# Predictions of a model fitted to DFT for possibly hypothetical materials (not simulated directly)

Q: What does ML-r2SCAN+rVV10 give for SnGeSe4 (space group Cmc21) (at 300 K)?
A: The frequency at which the normalised accumulated lattice thermal conductivity reaches 50% is 34.3 cm^-1.

Q: What does ML-r2SCAN+rVV10 give for Mg4Mn2Cd2Te6SeS (space group C222) (at 300 K)?
A: The frequency at which the normalised accumulated lattice thermal conductivity reaches 50% is 26.3 cm^-1.

Task: estimate the ML-DFT-r2SCAN result for Mg₂GeTe₄ (space group #62) (at 300 kelvin).
Answer: frequency at which the normalised accumulated lattice thermal conductivity reaches 50% 30.3 cm^-1

Task: estimate the ML-r2SCAN+rVV10 result for C₃H₈NO₅P (space group #14) (at 300 kelvin).
Answer: frequency at which the normalised accumulated lattice thermal conductivity reaches 50% 50.7 cm^-1

Q: What does ML-r2SCAN+U give for Fe7Si12Ni2TeO39 (space group C2) (at 300 K)?
A: The frequency at which the normalised accumulated lattice thermal conductivity reaches 50% is 62.0 cm^-1.

Task: estimate the ML-r2SCAN+rVV10 result for La₃MgAlSe₇ (space group #173) (at 300 kelvin).
Answer: frequency at which the normalised accumulated lattice thermal conductivity reaches 50% 32.4 cm^-1

Q: What does ML-r2SCAN+rVV10 give for YPSe2S2 (space group P-1) (at 300 K)?
A: The frequency at which the normalised accumulated lattice thermal conductivity reaches 50% is 32.3 cm^-1.

Q: What does ML-DFT-r2SCAN give for AlSe₂O₅F (space group #13) (at 300 kelvin)?
A: The frequency at which the normalised accumulated lattice thermal conductivity reaches 50% is 51.4 cm^-1.

Task: estimate the ML-DFT-r2SCAN result for Rb₂Ca₃Al₂F₁₄ (space group #199) (at 300 kelvin).
Answer: frequency at which the normalised accumulated lattice thermal conductivity reaches 50% 42.8 cm^-1

Task: estimate the ML-r2SCAN+U result for Zn₅Ni₃O₈ (space group #166) (at 300 kelvin).
Answer: frequency at which the normalised accumulated lattice thermal conductivity reaches 50% 66.0 cm^-1

Task: estimate the ML-r2SCAN+rVV10 result for CdSe (space group Pnma) (at 300 K).
Answer: frequency at which the normalised accumulated lattice thermal conductivity reaches 50% 30.5 cm^-1

Task: estimate the ML-DFT-r2SCAN result for BiTa₇O₁₉ (space group #188) (at 300 kelvin).
Answer: frequency at which the normalised accumulated lattice thermal conductivity reaches 50% 72.6 cm^-1

Q: What does ML-DFT-r2SCAN give for Y₃RhO₆ (space group #148) (at 300 kelvin)?
A: The frequency at which the normalised accumulated lattice thermal conductivity reaches 50% is 62.4 cm^-1.

Task: estimate the ML-r2SCAN+U result for Ba₂FeRuF₁₀ (space group #84) (at 300 kelvin).
Answer: frequency at which the normalised accumulated lattice thermal conductivity reaches 50% 37.9 cm^-1

Q: What does ML-DFT-r2SCAN give for lithium aluminum selenide (space group #33) (at 300 kelvin)?
A: The frequency at which the normalised accumulated lattice thermal conductivity reaches 50% is 39.2 cm^-1.

Q: What does ML-r2SCAN+rVV10 give for LiBa₂InS₄ (space group #11) (at 300 kelvin)?
A: The frequency at which the normalised accumulated lattice thermal conductivity reaches 50% is 36.6 cm^-1.